Ti2NbSb (Pnma) / ML-r2SCAN / visible light transmission (VLT) through a 10 nm film: 21.1 %
C₁₄H₁₈N₁₂MgO₈ (P1̄, #2) / ML-r²SCAN+rVV10 / dE_g/dP: -60 meV/GPa
K2HfGe2O7 (C2/c) / ML-HSE06 / α_el: 16.4 Å³ per formula unit
BeFe₃(P₂O₇)₂ (P2₁/c, #14) / ML-r²SCAN+U / largest spin magnetic moment in an atom-centered sphere: 3.50 μ_B
Cu2Sn (P4/nmm) / ML-r2SCAN / imaginary part of the interband dielectric function at 3 eV: 12.1
non-crystalline SnO₂-Al₂O₃-WO₃ (18.4 mol% WO₃ and 14.9 mol% Al₂O₃, balance SnO₂) / ML-r²SCAN+rVV10 (remark: a learned potential made the glass) / average bond length: 1.976 Å
cubic Zn₂Ti₃O₈ / ML-HSE06 / predicted band-gap energy (incl. SOC): 4.44 eV
BaPdGa3 (I4mm) / ML-r2SCAN / first (lowest) plasmon energy: 11.8 eV